Crystal, Symmetry, Theory, Static dielectric constant
Al₃₁VO₄₈, No. 146, ML-r²SCAN and HSE06, 10.1
LiLuTeS, No. 160, ML-r²SCAN and r²SCAN+rVV10, 17.3
Pb₃Se₄, No. 3, ML-r²SCAN+rVV10 and HSE06, 42.2
La3Co5O12, Ia-3d, ML-HSE06+D3, 13.2
Cs₂BeGeO₄, No. 82, ML-HSE, 9.5
Sr₂MnHfS₅, No. 36, ML-r²SCAN and PBEsol+U, 22.5
HoBO₂Te, No. 4, ML-r²SCAN, 11.3
Ca₆Se₅S, No. 12, ML-r²SCAN, 11.1
YGaO₃, No. 47, ML-r²SCAN, 22.3
NiV₂O₅, No. 9, ML-r²SCAN, 22.2
Ba2Na3SrSb2P, P-1, ML-r²SCAN and r²SCAN+rVV10, 17.7
SrThF6, Fm-3m, ML-r²SCANh, 5.76